Learned estimates of DFT results for known or invented materials (not first-principles results).

[ML-HSE06+SOC] InAs0.5625P0.4375–In0.125Al0.875As heterointerface, strained to Si0.375Ge0.625 (001) (remark: this method failed a lab check): conduction band discontinuity ΔE_c (positive if higher in the second layer) = 0.53 eV
[ML-HSE06+SOC] In0.75Ga0.25As/In0.4375Ga0.5625P on Al0.75Ga0.25P(001) (remark: this method failed a lab check): valence band discontinuity ΔE_v (positive if higher in the first layer) = 0.79 eV
[ML-r2SCAN on a learned potential's paths] Pd2Nb3 in #127, niobium hopping between interstitial positions, path: the easiest: diffusion barrier = 0.27 eV
[ML-r2SCAN+rVV10 with HSE06 band edges] Ca2Ta2O7 (110)/ZnPdF6 (01-12): valence band discontinuity ΔE_v (positive if higher in the film) = 2.99 eV
[ML-r2SCAN+U] MnBi2F8 in #12, (104) surface, from the bulk band edges: VBM depth below vacuum = 6.59 eV
[ML-DFT-r2SCAN] SnPt3 in #139: plasma frequency = 2.54 eV
[ML-DFT-r2SCAN] Mo5SiP4 in P-6m2: direction-averaged coefficient of linear thermal expansion (CLTE) at room temperature = 6.4 ppm/K
[ML-r2SCAN+rVV10] a-(MgO)0.8(ZrO2)0.2 (remark: a learned potential made the glass): Young's modulus = 129 GPa
[ML-GW (G0W0@r2SCAN)] TeSeO4 in #46: predicted bandgap energy = 4.97 eV
[ML-r2SCAN+rVV10] Bi4In4CdS in #160 (remark: without LO-TO splitting): highest phonon wavenumber at q = 0 (without LO–TO splitting) = 260 1/cm
[ML-DFT-r2SCAN] ZnIrRh4 in #47: bulk modulus K = 259 GPa
[ML-DFT-r2SCAN] TiCuPdIn in P2: shear modulus = 39.9 GPa